{"compound": "Nb₆PtIr", "space_group": "P6̄m2", "method": "ML-DFT-r2SCAN", "K [GPa]": 228}
{"compound": "SrLaPt₂Mg₂", "space_group": "P3̄m1", "method": "ML-DFT-r2SCAN", "K [GPa]": 52}
{"compound": "YHfVOs₂Pt₆", "space_group": "Pm", "method": "ML-DFT-r2SCAN", "K [GPa]": 229}
{"compound": "K2VO2F3", "space_group": "Pnma", "method": "ML-DFT-r2SCAN", "K [GPa]": 35}
{"compound": "La₁₆AlSn₃₂Pt₇Rh₂₄", "space_group": "Cm", "method": "ML-DFT-r2SCAN", "K [GPa]": 107}
{"compound": "PdPt₂Au", "space_group": "R3̄m", "method": "ML-DFT-r2SCAN", "K [GPa]": 215}
{"compound": "Sc₈Nb₅Se₆S₅N", "space_group": "F4̄3m", "method": "ML-DFT-r2SCAN", "K [GPa]": 109}
{"compound": "Ir₆MnAs₂", "space_group": "P6̄2m", "method": "ML-DFT-r2SCAN", "K [GPa]": 251}
{"compound": "ZrNbV₂Ge₂", "space_group": "P4mm", "method": "ML-DFT-r2SCAN", "K [GPa]": 161}
{"compound": "Zr₃Ge₄IrPd₄Rh₄", "space_group": "C2", "method": "ML-DFT-r2SCAN", "K [GPa]": 193}
{"compound": "Mg₂Zr₃InRh₆", "space_group": "Fm3̄m", "method": "ML-DFT-r2SCAN", "K [GPa]": 166}
{"compound": "Ti₆Rh₇Si₁₆", "space_group": "Fm3̄m", "method": "ML-DFT-r2SCAN", "K [GPa]": 177}
{"compound": "K₃LaSb₂O₆", "space_group": "P3̄m1", "method": "ML-DFT-r2SCAN", "K [GPa]": 41}
{"compound": "Ce₃Ga₃Te₈", "space_group": "P31m", "method": "ML-DFT-r2SCAN", "K [GPa]": 28}
{"compound": "Sr₄AsNPo", "space_group": "Cmcm", "method": "ML-r²SCAN+rVV10", "K [GPa]": 43}
{"compound": "NaAlMnWO₆", "space_group": "P2₁", "method": "ML-r²SCAN+U", "K [GPa]": 157}
{"compound": "TaFe₃Si₂", "space_group": "P4/mmm", "method": "ML-DFT-r2SCAN", "K [GPa]": 210}
{"compound": "Sr2Pd4Al3", "space_group": "Cmce", "method": "ML-DFT-r2SCAN", "K [GPa]": 87}
{"compound": "Ca2LaAs2Pd3Pt", "space_group": "Cmcm", "method": "ML-DFT-r2SCAN", "K [GPa]": 93}
{"compound": "Ca6ScGa5", "space_group": "Cmmm", "method": "ML-DFT-r2SCAN", "K [GPa]": 40}
{"compound": "YRhPdSb₂", "space_group": "P4/nmm", "method": "ML-DFT-r2SCAN", "K [GPa]": 115}
{"compound": "Ca₂RhPtBi₄", "space_group": "Amm2", "method": "ML-r²SCAN+rVV10", "K [GPa]": 62}
{"compound": "Ir₅W₄Ga", "space_group": "P4/mmm", "method": "ML-DFT-r2SCAN", "K [GPa]": 317}
{"compound": "GdSbI6", "space_group": "C2", "method": "ML-r²SCAN+rVV10", "K [GPa]": 11}